Estimates for ideal, clean interfaces

| Crystal | Theory | Interfacial work of separation [J m⁻²] |
|---|---|---|
| CaCO<sub>3</sub>(10-14) (R-3c)/SrCaSi(001) (Pnma) junction | surrogate r2SCAN+rVV10 | 0.9 |